Surrogate-model predictions

formula & system & theory & remark & result \\
\hline
baddeleyite (ZrO2) & Si_O substitutional defect paired with Se occupying one O site at nearest-neighbour distance & ML-HSE06 & shallow levels aren't counted & distance of the +6/+4 level below the conduction band 2.84 eV \\
monoclinic HfO2 & P_Hf substitution next to rhenium replacing a hafnium atom & estimated HSE06 & shallow levels aren't counted & transition level below conduction band (+3/+2) 3.08 eV \\
bixbyite Y2O3 & Al in place of one Y atom paired with an extra, interstitial Fe atom & surrogate HSE06 & shallow levels aren't counted & CBM-referenced depth of ε(+3/+2) 4.21 eV \\
bulk hexagonal BN & Mo occupying one B site as a nearest neighbour of the S_N substitutional defect & surrogate HSE06 & shallow levels aren't counted & transition level below conduction band (+1/0) 2.42 eV \\